About these data: all values are estimated by a machine-learned model of the named method and are neither calculated nor measured. Some random noise has been added.

System: a substitutional silicon atom at the buried interface of titanium monosilicide-covered germanium(111) (remark: an idealized interface); functional: ML-estimated DFT (r2SCAN); dopant segregation energy: -0.36 eV.
Note that the ML-estimated hybrid DFT (HSE06) binding energy Eb (isolated defects minus complex) for neutral defects for Se on Si's site next to interstitial Ru in diamond cubic Si (Fd-3m) is about 0.80 eV.
ML-estimated hybrid DFT (HSE06) | a Ta–B defect pair (Ta_{Si}–B_{i}) in diamond cubic Si | pair binding energy for neutral pair from neutral constituents (> 0 is attractive) | 1.91 eV
Going by ML-estimated r2SCAN+rVV10, the work of adhesion (energy per area to part the interface into relaxed surfaces, leaving the impurity where the energy is lower) for lead(001) on caesium chloride-type ruthenium monosilicide (110) with carbon at 0.67 monolayer coverage between them (remark: this method has passed no lab check, and failed one on pairs that react) should be 1.2 J m-2.
Applied to one zirconium atom in an interstitial position at the lutetium monosilicide (CrB type)/SiGe(001) interface (remark: an idealized interface), ML-estimated DFT (r2SCAN) gives the energy of segregation (dopant at the optimal interface site minus dopant in the semiconductor) as -1.6 eV.
The ML-estimated hybrid DFT (HSE06) prediction for the association energy for neutral pair from neutral constituents (> 0 is attractive) of substitutional silver on the tungsten site next to substitutional bismuth on the sulfur site (AgW–BiS) in 2H-S2W is 0.9 eV.
Density functional theory with ML-estimated r2SCAN+rVV10 puts the work of separation (relaxed, with the impurity staying on whichever surface gives the lower energy) for the indium(101)/B-terminated CuAl2-type dimolybdenum boride (001) junction incorporating 12.0 atoms/nm² of carbon (remark: this method has passed no lab check, and failed one on pairs that react) at 1.1 J m-2.
Here the work of separation (relaxed, with the impurity staying on whichever surface gives the lower energy) for an overlayer of niobium(110) on rock salt-type titanium nitride (110) with an amount of chlorine equivalent to 3/4 ML at the buried interface (remark: not checked against measurements) is given by ML-estimated DFT (r2SCAN) as about 0.5 J m-2.
The incremental interstitial binding energy that ML-estimated hybrid DFT (HSE06) assigns to an interstitial carbon atom trapped by a vacancy whose nearest neighbours include one Mg in diamond-cubic Ge (Fd-3m, no. 227) (remark: all defects neutral) is 3.80 eV.
Evaluating the solute segregation energy (energy with the dopant at its preferred interface site less that with it in the semiconductor) for aluminum at an interstitial site placed at the scandium trialuminide (Cu3Au type)-on-silicon(110) interface (remark: an idealized interface) with ML-estimated DFT (r2SCAN) gives -2.9 eV.
Density functional theory with ML-estimated hybrid DFT (HSE06) puts the complex binding energy (neutral pair from neutral constituents, > 0 is attractive) for Sr on Ca's site next to interstitial Pt in CaF2 (Fm-3m) at 0.9 eV.
Based on ML-estimated hybrid DFT (HSE06), the binding energy (positive if they attract) (between neutral defects) for the aluminum-lithium pair (Al$_{Si}$–Li$_{Si}$) in zincblende SiGe (F$\bar{4}$3m, no. 216, an ordered alloy) is estimated at 0.47 eV.
